Machine-learning estimates, not calculations

According to surrogate r²SCAN+rVV10, NdCd (100) on a monoclinic Ga2O3 (100) substrate (remark: this method failed a lab check: work of separation) has a work of separation of 1.8 J/m².
At the surrogate r²SCAN+rVV10 level, MgPd (110) on an Al (100) substrate shows a work of separation of 2.51 J/m².
At the surrogate r²SCAN+rVV10 level, Fm-3m ThP(100) on I4/mmm Pt2Si(101) shows a work of separation of 2.33 J/m².
According to surrogate r²SCAN+rVV10, Fe2B (001) on a FeRh (111) substrate has a work of separation of 4.61 J/m².
At the surrogate r²SCAN+rVV10 level, P63/mmc BaAgP(10-10) on F-43m InAs(110) shows a work of separation of 0.8 J/m².
According to surrogate r²SCAN+rVV10, bcc W (110) on a CdCN2 (01-12) substrate (remark: this method failed a lab check: work of separation) has a work of separation of 1.75 J/m².
At the surrogate r²SCAN+rVV10 level, Ir3Si (110) on a MgPd (111) substrate shows a work of separation of 3.53 J/m².
According to surrogate r²SCAN+rVV10, Pt (100) on a cubic CuI (100) substrate (remark: this method failed a lab check: work of separation) has a work of separation of 1.36 J/m².